Source of all values: a machine-learned model estimating the named method's output, not calculations or measurements. Some random noise has been added.

With the ML-estimated r2SCAN+rVV10 functional, the work of separation (relaxed separated slabs minus the joined interface, per unit area, with the impurity on its preferred side) for Co(0001) on B-type pentoxide-type Ta2O5(100) with 12.5 atoms of B per square nanometre where the two meet (remark: this method failed a lab check: a work of adhesion's change between two substrates) works out to 0.8 J/m2.
In ML-estimated HSE06, the capture energy (drop in energy on adding one neutral interstitial to the neutral cluster) associated with the Li_i defect bound to a vacant site bordered by four Zn in substitutional positions in Si (Fd-3m) is 1.25 eV.
Note on a single Na interstitial at the boundary between Si(001) and a film of TaAl3 (remark: an idealized interface): segregation energy (dopant energy at the best interface site minus that inside the semiconductor) with ML-estimated r2SCAN is -0.37 eV.
[ML-estimated r2SCAN+rVV10] The relaxed work of separation (impurity left on the energetically preferred surface) for the Cu(111)/scheelite-type HfGeO4(001) boundary decorated with 5.7 atoms of B per square nanometre (remark: this method failed a lab check: a work of adhesion's change between two substrates) is 1.21 J/m².
Method: ML-estimated HSE06; property: pair stabilization energy (energy saved by combining two neutral defects into a neutral complex); structure: interstitial Ru and In at a site normally held by Si side by side in Si2N2O (Cmc21); value: 4.8 eV.
ML-estimated r2SCAN | NiGa on Ge(001) with a single Pd interstitial at the interface (remark: an idealized interface) | interface segregation energy (lowest-energy interface site minus semiconductor bulk site) | about -1.6 eV
The ML-estimated HSE06 number for the defect binding energy (pair and separate parts all uncharged, positive means bound) of one Sc atom in place of a host Si atom next to C occupying one O site in SiO2 is 1.78 eV.
[ML-estimated HSE06] The defect-pair binding energy (all species neutral, positive for attraction) for the nearest-neighbour pair of substitutional Sb on the O site and a single Sb atom replacing Al in θ-Al2O3 is 4.27 eV.
ML-estimated r2SCAN relaxed separation work for the TiN(001)/NaCl(001) (rock salt structure) interface with 3.9 atoms of H per square nanometre (remark: not checked against measurements): 0.3 J/m2.
When Nb at an interstitial site at the buried interface of amorphous ZrO1.71N0.19-covered SiGe3(001) (remark: an idealized interface; a learned potential made the glass) is treated with ML-estimated r2SCAN, the interface segregation energy (lowest-energy interface site minus semiconductor bulk site) is about -3.2 eV.
If you need the defect binding energy (pair and separate parts all uncharged, positive means bound) for Ba at a site normally held by Si paired with Nb at a site normally held by Ge at nearest-neighbour distance in SiGe, ordered as zinc blende (the real alloy is random), ML-estimated HSE06 gives 3.2 eV.
Property: relaxed adhesion energy (work per area to split the interface, minimized over which surface keeps the impurity); system: W-ended tungsten carbide-type WC(0001) covered first with Mg at 1 monolayer coverage and then with Sn(100) (remark: not checked against measurements); ML-estimated r2SCAN value: 1.6 J/m2.
Property: interstitial detachment energy (cost of moving the added interstitial far from the cluster, all species neutral); system: the Ga2V complex in silicon with the Ni interstitial attached; ML-estimated HSE06 value: 2.69 eV.
ML-estimated HSE06 puts the pair binding strength (energy by which the neutral pair lies below its separate neutral constituents) for a complex of the Mn-on-Ce substitution and Sb on the O sublattice at nearest-neighbour separation in CeO2 at 4.52 eV.
Using ML-estimated HSE06, we find that the binding energy (cost of moving the two defects far apart, all species neutral) for the Li interstitial immediately neighbouring the vanadium interstitial in SiGe, ordered as zinc blende (the real alloy is random) is 0.8 eV.
